Machine-learning estimates, not calculations

## MgO (Fm-3m), Cu(i) in charge state 0, rock-salt
estimated r2SCAN results
migration energy: 0.24 eV

## SiC (P63mc), F_Si–V_Si complex, q = -1, 4H
ML-predicted r2SCAN results
migration barrier: 6.05 eV

## Y2O3 (Ia-3), Nb migration by the interstitial mechanism, bixbyite, charge +5
ML-r2SCAN results
migration barrier: 2.05 eV

## ZrO2, Ge_Zr-V_Zr pair in the -4 charge state, tetragonal
ML-HSE06 results
long-range migration barrier: 2.72 eV